Approximate values from a learned model for known or invented materials (not first-principles results).

ML-DFT-r2SCAN predicts that NaSeS2 (space group #164) has an estimated bandgap of 0.77 eV.
ML-DFT-r2SCAN predicts that BaY16Ga5Ni2 (space group #67) has an estimated bandgap of 0.00 eV.
ML-DFT-r2SCAN gives SrMgAu4Sn2 (space group #166) an estimated bandgap of 0.00 eV.
ML-r²SCAN+rVV10 predicts that Cd5TeSe4 (space group #156) has an estimated bandgap of 0.36 eV.